Task: estimate the ML-DFT (r2SCAN) result for tantalum beryllium boride (TaBeB) (space group P6̄m2, #187).
Answer: cell volume per atom 10.0 Å^3/atom

Q: What does ML-r2SCAN + SOC give for Ra₂HfSe₂Te₂ (space group I4/mmm, #139)?
A: The spin splitting Δ_CB is 0 meV.

Q: What does ML-DFT (r2SCAN) give for calcium scandium germanide (Ca₃Sc₂Ge₄) (space group C2/m, #12)?
A: The second-order elastic constant C66 is 44 GPa.

Task: estimate the ML-DFT (r2SCAN) result for Ge5H3Hf (space group Cmcm).
Answer: density of states at the Fermi energy 0.15 per eV per atom